# Machine-learning estimates

## molybdenum(100) contact to 1L zirconium disulfide
ML-r2SCAN+rVV10 results
unrelaxed work of separation: 3.11 J/m²

## vanadium diselenide contact to 1L tin selenide
ML-r2SCAN+rVV10 results
unrelaxed work of separation: 0.40 J/m²

## monolayer HfS2 on Ir(100)
ML-r2SCAN+rVV10 results
unrelaxed work of separation: 2.03 J/m²

## 1T-TaSe2 contact to 1L arsenene
ML-r2SCAN+rVV10 results
unrelaxed work of separation: 0.28 J/m²

## chromium(110) contact to 1L hafnium diselenide
ML-r2SCAN+rVV10 results
unrelaxed work of separation: 1.88 J/m²

## Nb2CS2 contact to 1L germanium monosulfide
ML-r2SCAN+rVV10 results
unrelaxed work of separation: 0.35 J/m²

## tungsten disilicide (110) contact to 1L hafnium disulfide
ML-r2SCAN+rVV10 results
unrelaxed work of separation: 0.80 J/m²

## ruthenium dioxide (110) contact to 1L tin monosulfide
ML-r2SCAN+rVV10 results
unrelaxed work of separation: 1.90 J/m²

## cobalt(0001) contact to 1L hafnium diselenide
ML-r2SCAN+rVV10 results
unrelaxed work of separation: 1.03 J/m²

## monolayer SnS on TaC(100)
ML-r2SCAN+rVV10 results
unrelaxed work of separation: 0.83 J/m²

## monolayer SnSe on Ga(010)
ML-r2SCAN+rVV10 results
unrelaxed work of separation: 1.05 J/m²

## niobium disulfide contact to 1L platinum diselenide
ML-r2SCAN+rVV10 results
unrelaxed work of separation: 0.32 J/m²